Estimated by a model fitted to DFT

When the cubic TiIr3(110)/cubic Nb3Sn(110) interface is calculated with ML-r2SCAN+rVV10, the work of separation per unit area is 5.97 J/m^2.
When the orthorhombic CrB(111)/tetragonal CrO2(110) interface is calculated with ML-r2SCAN+rVV10, the work of separation per unit area is 2.36 J/m^2.
We ran ML-r2SCAN+rVV10 on the cubic LuS(100)/orthorhombic W2C(010) interface and found that its work of separation per unit area is 2.66 J/m^2.
We ran ML-r2SCAN+rVV10 on the cubic CsH(110)/cubic MgO(100) interface and found that its work of separation per unit area is 0.37 J/m^2.
We ran ML-r2SCAN+rVV10 on a film of TiN(001) on PtSi(210) (remark: this method has passed no lab check, and failed one on pairs that react) and found that its interface separation energy is 1.62 J/m^2.
We ran ML-r2SCAN+rVV10 on the orthorhombic RbO(011)/orthorhombic Rb2PtS2(011) interface and found that its work of separation per unit area is 0.27 J/m^2.
We ran ML-r2SCAN+rVV10 on R-3m As(0001) on I4/mcm CuAl2(211) and found that its work of separation per unit area is 0.87 J/m^2.
When the rhombohedral TlSbTe2(01-12)/orthorhombic Cu2MgSiSe4(010) interface is calculated with ML-r2SCAN+rVV10, the work of separation per unit area is 0.28 J/m^2.
When the trigonal GeO2(10-10)/cubic BeSe(110) interface is calculated with ML-r2SCAN+rVV10, the work of separation per unit area is 1.83 J/m^2.
When the monoclinic HfO2(10-1)/tetragonal BaTiO3(100) interface is calculated with ML-r2SCAN+rVV10, the work of separation per unit area is 1.59 J/m^2.
We ran ML-r2SCAN+rVV10 on the monoclinic MoTe2(001)/cubic ZrW2(111) interface and found that its work of separation per unit area is 2.04 J/m^2.
We ran ML-r2SCAN+rVV10 on the cubic ThSe(100)/cubic NbC(100) interface and found that its work of separation per unit area is 1.54 J/m^2.
We ran ML-r2SCAN+rVV10 on I41md TaAs(001) on Fm-3m Rb2Se(111) (remark: this method failed a lab check: work of separation) and found that its work of separation per unit area is 0.64 J/m^2.
When a film of Pb(111) on N-terminated Ti3AlN(001) is calculated with ML-r2SCAN+rVV10 (remark: this method has passed no lab check, and failed one on pairs that react), the interface separation energy is 1.41 J/m^2.
When the cubic V3Sn(100)/rhombohedral BaGeF6(10-10) interface is calculated with ML-r2SCAN+rVV10 (remark: this method failed a lab check: work of separation), the work of separation per unit area is 0.87 J/m^2.
When the cubic PmPo(100)/cubic Cu(111) interface is calculated with ML-r2SCAN+rVV10, the work of separation per unit area is 1.84 J/m^2.
We ran ML-r2SCAN+rVV10 on the cubic Fe(100)/hexagonal MnSb(10-10) interface and found that its work of separation per unit area is 2.68 J/m^2.
When the cubic Ag(111)/tetragonal ZnF2(110) interface is calculated with ML-r2SCAN+rVV10 (remark: this method failed a lab check: work of separation), the work of separation per unit area is 0.59 J/m^2.
We ran ML-r2SCAN+rVV10 on the cubic YPt3(110)/cubic ScPt(110) interface and found that its work of separation per unit area is 4.12 J/m^2.
When the cubic K(110)/orthorhombic NbB(111) interface is calculated with ML-r2SCAN+rVV10, the work of separation per unit area is 1.02 J/m^2.
We ran ML-r2SCAN+rVV10 on Pnma Ni3B(011) on Fd-3m YRh2(100) and found that its work of separation per unit area is 3.53 J/m^2.
When Pm-3m SmRh(111) on Pm-3m CsAu(110) is calculated with ML-r2SCAN+rVV10 (remark: this method failed a lab check: work of separation), the work of separation per unit area is 1.23 J/m^2.
We ran ML-r2SCAN+rVV10 on the trigonal SiTe2(01-11)/hexagonal NdGa2(10-12) interface and found that its work of separation per unit area is 1.7 J/m^2.
When the orthorhombic YCuS2(100)/tetragonal LaSF(001) interface is calculated with ML-r2SCAN+rVV10, the work of separation per unit area is 0.89 J/m^2.
We ran ML-r2SCAN+rVV10 on P63/mmc CuScO2(11-20) on P4/nmm PrOBr(001) and found that its work of separation per unit area is 0.39 J/m^2.
When the cubic Al(111)/rhombohedral RhF3(10-14) interface is calculated with ML-r2SCAN+rVV10 (remark: this method failed a lab check: work of separation), the work of separation per unit area is 3.89 J/m^2.
We ran ML-r2SCAN+rVV10 on the cubic Na(111)/cubic V(100) interface and found that its work of separation per unit area is 1 J/m^2.
When Fm-3m PmPo(100) on Pm-3m TaIr3(100) is calculated with ML-r2SCAN+rVV10, the work of separation per unit area is 2.96 J/m^2.
We ran ML-r2SCAN+rVV10 on the cubic Rh(111)/tetragonal BaTiO3(210) interface (remark: this method failed a lab check: work of separation) and found that its work of separation per unit area is 1.61 J/m^2.
We ran ML-r2SCAN+rVV10 on the tetragonal In(101)/tetragonal NbP(103) interface and found that its work of separation per unit area is 1.43 J/m^2.
We ran ML-r2SCAN+rVV10 on the hexagonal MoP(10-10)/cubic KBr(110) interface (remark: this method failed a lab check: work of separation) and found that its work of separation per unit area is 0.4 J/m^2.
We ran ML-r2SCAN+rVV10 on the hexagonal NbN(10-10)/cubic TmMg(110) interface and found that its work of separation per unit area is 3.31 J/m^2.